Estimates, from a fitted model

# ML-estimated Poisson's ratio ν
RhF, 0.38
P63/mmc MoSe1.45Te0.55, 0.22
V5Sb3, 0.25
GdNi2.42Fe0.58, 0.32
Ca(RbS)2, 0.29
Mn0.88Ni2.01Sb0.9As0.1, 0.39
Cr3N2, 0.26
ordered K0.5Li1.5Te, 0.24